compound  space group  method  remark  result
Li₅AsO₅  C2/m  ML-DFT-r2SCAN  -  bulk modulus B 108 GPa
amorphous Fe₈₄B₉La₄Hf₃ alloy  -  ML-DFT-r2SCAN  a learned potential made the glass  ρ 7.7 g/cm^3
Sr₂BiCrO₆  I4̄3m  ML-DFT-r2SCAN  -  effective mass of a hole (m*h) 3 m₀
SrGeSe3  R-3  ML-DFT-r2SCAN  -  optical dielectric constant calculated with r2SCAN 6.2
Sm2TaC2N  P-3m1  ML-DFT-r2SCAN  -  bulk modulus B 190 GPa
a-P₃₇Se₁₄S₄₉  -  ML-r²SCAN+rVV10  a learned potential made the glass  ρ 2.6 g/cm^3
PdPb₂ on an AlN(101̄0) substrate  -  ML-r²SCAN with HSE06 band edges  this method failed a lab check  n-type Schottky barrier 3.0 eV
amorphous Ti75Sb25 oxynitride with 27% N  -  ML-DFT-r2SCAN  a learned potential made the glass  formation energy per atom (ΔEf) -2.0 eV atom⁻¹